Task: estimate the ML-r2SCAN+rVV10 with HSE06 band edges result for rhombohedral LaAlO₃(101̄4)/Ga₂Si₂O₇(010) (C2/m).
Answer: ΔEv (LaAlO₃ relative to Ga₂Si₂O₇) 0.79 eV